Machine-learning estimates, not calculations

| Crystal | Method | Ideal work of separation [J/m^2] |
|---|---|---|
| hexagonal Nb5N6(10-12) deposited on tetragonal Ta5Si3(110) | surrogate r²SCAN+rVV10 | 4.02 |
| Pm-3m K3OI(100) on F-43m BeTe(110) | surrogate r²SCAN+rVV10 | 0.51 |